Machine-learning estimates, not calculations

Crystal & Space group & Case & Theory & Remark & Transition level above valence band (+3/+2) [eV] \\
\hline
o-HfO$_2$ & Pca2$_1$ & Sc$_{\mathrm{Hf}}$-Cr$_{\mathrm{i}}$ pair & surrogate hybrid DFT (HSE06) & shallow levels aren't counted & 1.51 \\